ordered Hf₀.₅Ti₀.₅O₂ (No. 88) / ML-G0W0 with spin-orbit coupling / predicted energy gap: 5.23 eV
spessartine (Mn₃Al₂Si₃O₁₂) / ML-HSE / predicted energy gap: 5.39 eV
Ba₂CaCrV₂F₁₄ (No. 15) / ML-HSE / predicted energy gap: 3.36 eV
CoBFe2SiN5 (P21) / ML-HSE / predicted energy gap: 1.77 eV